Estimates, from a fitted model

For each compound: ML-estimated highest phonon frequency ω_max [meV]; ML-estimated linear thermal expansion coefficient [ppm/K]; ML-estimated formation enthalpy [eV/atom]; ML-estimated bulk modulus K [GPa]; ML-estimated volume per atom [Å³]
In6SeS12 is 48.8 13.6 -0.57 39.3 23.1
Cs<sub>2</sub>Dy<sub>4</sub>O<sub>7</sub> is 73.6 11.7 -3.34 90 17.57
CFKO is 191 34.8 -1.85 18.7 15.84
Hf<sub>0.35</sub>Nb<sub>0.65</sub>As is 33.8 8.3 -0.86 159 17.88
Ta<sub>0.97</sub>Nb<sub>0.03</sub>B<sub>1.92</sub> is 101 6.8 -0.67 332 8.90
F15 Hg1 Na2 Sb1 Yb2 is 80.6 17.6 -3.12 44.1 14.05
Co<sub>2</sub>Ir<sub>4</sub>O<sub>11</sub>Sr is 86.9 7.6 -1.27 223 10.95
Ba<sub>2</sub>MgO<sub>6</sub>V is 97.4 11.7 -3.03 111 13.72